# Machine-learning estimates for materials that may not exist (not first-principles results)

[ML-r²SCAN+rVV10] monolayer BiOCl on Pd(110): unrelaxed work of separation = 0.83 J/m²
[ML-r²SCAN+rVV10] arsenene monolayer/Cu3Au(111) interface: unrelaxed work of separation = 1.07 J/m²
[ML-r²SCAN+rVV10] WSSe monolayer (Se side down)/PtTe2 interface: unrelaxed work of separation = 0.28 J/m²
[ML-r²SCAN+rVV10] MoSi2N4 monolayer/Tl(10-10) interface: unrelaxed work of separation = 0.30 J/m²
[ML-r²SCAN+rVV10] TiS3 monolayer/V(110) interface: unrelaxed work of separation = 6.46 J/m²
[ML-r²SCAN+rVV10] monolayer antimonene on IrO2(110): unrelaxed work of separation = 2.43 J/m²
[ML-r²SCAN+rVV10] monolayer PtTe2 on Cd(10-10): unrelaxed work of separation = 0.52 J/m²
[ML-r²SCAN+rVV10] MoSi2N4 monolayer/Ni(100) interface: unrelaxed work of separation = 0.80 J/m²